Rough figures, taken from calculations and perturbed at random.

Approximate HSE metastable E(0/+1) - E$_{VBM}$ for C on O's site next to Nb on Zr's site in monoclinic ZrO2 (P21/c): about 3.7 eV.
The value we adopt for the approximate HSE metastable E(−1/0) - E$_{VBM}$ of Sc at the Zr position adjacent to Y at the Zr position in m-ZrO$_{2}$ (remark: the host may rearrange around Sc_Zr–Y_Zr(0)) is about 1.83 eV.
[approximate r²SCAN] The metastable E(−2/−1) - E$_{VBM}$ for Pt at a substitutional site adjacent to S at a substitutional site in diamond cubic Si is 0.82 eV.
The approximate r²SCAN prediction for the metastable E(−1/0) - E$_{VBM}$ of Ca at the Zr position adjacent to F at the O position in monoclinic ZrO$_{2}$ (P2$_{1}$/c, no. 14) is about 0.45 eV.
Note on F at the N position adjacent to O at the N position in wurtzite GaN (P6$_{3}$mc, no. 186): metastable E(+1/+2) - E$_{VBM}$ with approximate HSE is 2.2 eV.
Estimated metastable E(−5/−4) - E$_{VBM}$ for Sn at the Hf position adjacent to a Hf monovacancy in monoclinic HfO$_{2}$ (remark: Sn_Hf–v_Hf(-4) may not be converged; Sn_Hf–v_Hf can rearrange into a lower defect) (approximate r²SCAN): 4.58 eV.
With approximate HSE, the metastable E(+1/+2) - E$_{VBM}$ for C on N's site next to C on N's site in wurtzite GaN (P63mc) is 1.9 eV.
Next is S on O's site in bixbyite In2O3 (Ia-3) (remark: the host may rearrange around S_O(+4); S_O(+4) may not be converged), where approximate HSE puts the metastable E(+3/+4) - E$_{VBM}$ at 1.44 eV.
For the metastable E(+1/+2) - E$_{VBM}$ of O at the N position adjacent to a H interstitial defect in zinc-blende BN, approximate r²SCAN yields 1.38 eV.
Estimated metastable E(−1/0) - E$_{VBM}$ for Na at the Zn position adjacent to a Zn monovacancy in zincite (ZnO) (remark: the host may rearrange around Na_Zn–v_Zn(0)) (approximate r²SCAN): about 0.53 eV.
In approximate HSE, the metastable E(−1/0) - E$_{VBM}$ associated with Ga at the Al position adjacent to a H interstitial defect in wurtzite AlN is 3.1 eV.
If you need the metastable E(0/+1) - E$_{VBM}$ for B at the Si position adjacent to a N monovacancy in sinoite (Si$_{2}$N$_{2}$O) (remark: B_Si–v_N can rearrange into a lower defect), approximate HSE gives about 1.00 eV.
In approximate HSE, the metastable E(+4/+5) - E$_{VBM}$ associated with C at the O position adjacent to Mo at the In position in bixbyite In$_{2}$O$_{3}$ (Ia-3, no. 206) (remark: a level of C_O–Mo_In may be missing) is 0.66 eV.
The metastable E(−1/0) - E$_{VBM}$ obtained with approximate HSE for Al at the La position adjacent to Zr at the La position in hexagonal La$_{2}$O$_{3}$ is about 4.58 eV.
If approximate HSE is used for C at the B position adjacent to C at the B position in c-BN, the resulting metastable E(−3/−2) - E$_{VBM}$ is 5.61 eV.
We consider C at the P position adjacent to an In monovacancy in zinc-blende InP (F-43m, no. 216) (remark: C_P–v_In(+3) can rearrange into a lower defect; C_P–v_In can rearrange into a lower defect), for which the approximate r²SCAN metastable E(+2/+3) - E$_{VBM}$ is about -0.07 eV.
We report the approximate HSE metastable E(−3/−2) - E$_{VBM}$ for P on Si's site next to a vacancy of O in HfSiO4 (I41/amd) as 6.10 eV.
